All values below are estimates from a machine-learned model of what the named method would give, not calculations or measurements. Some random noise has been added.

Within ML-estimated r2SCAN, the segregation energy (negative when the best interface site is more stable than a site inside the semiconductor) for Be at a site normally held by Si at an interface site in the Ni5Ga3/Si(111) stack (remark: an idealized interface) comes to about -2.03 eV.
Modelling Si (Fd-3m) containing a single Pd interstitial attached to the vacancy-centred BiV cluster with ML-estimated HSE06, one finds that the capture energy (drop in energy on adding one neutral interstitial to the neutral cluster) is 3.09 eV.
For the Al_i defect added to the dopant-decorated vacancy As2V in Ge, the interstitial trapping energy (energy before capture minus energy after, neutral charge states throughout) at the ML-estimated HSE06 level of theory is 5.0 eV.
What does ML-estimated HSE06 give for the neutral binding energy (referenced to the two isolated neutral defects, positive if pairing is favoured) of a pair of adjacent defects in Ge (Fd-3m) comprising a substitutional Zr atom and the Zn_Ge substitutional defect? about 0.9 eV.
Going by ML-estimated r2SCAN+rVV10, the separation energy per unit area (after relaxation, impurity kept on the side that minimizes the energy) for a film of Ni(001) on RuO2(110) (rutile structure) with 7.7 atoms/nm² of Cl at the interface (remark: this method has passed no lab check, and failed one on pairs that react) should be 0.3 J/m².
For Sc at a site normally held by Ge and a single C interstitial on neighbouring sites in SiGe (F-43m), the binding energy (separated minus paired, all defects neutral) at the ML-estimated HSE06 level of theory is 2.2 eV.
Entry for a vacancy with one Si on neighbouring lattice sites in Ge (Fd-3m) with interstitial Zn attached (remark: all defects neutral): ML-estimated HSE06 stepwise interstitial binding energy = 5.0 eV.
Our ML-estimated HSE06 estimate of the pair binding energy (neutral charge states, negative if unbound) for a complex of a single Li atom replacing Ge and C on a host lattice site at nearest-neighbour separation in Ge (Fd-3m) is 0.71 eV.
This section concerns the nearest-neighbour pair of interstitial vanadium and an extra O atom between lattice sites in rutile TiO2 (remark: all defects neutral), whose pairwise binding energy in ML-estimated HSE06 is 3.04 eV.
In this work, the relaxed separation work for the Y(0001)-on-MgO(001) (rock salt structure) interface carrying S at a coverage of 3/4 ML (remark: this method failed a lab check: a work of adhesion's change between two substrates) at the ML-estimated r2SCAN+rVV10 level is 0.7 J/m2.
Estimated pair stabilization energy (energy saved by combining two neutral defects into a neutral complex) for rutile TiO2 with an interstitial Fe atom sitting right next to Ru substituting for Ti (ML-estimated HSE06): 2.7 eV.
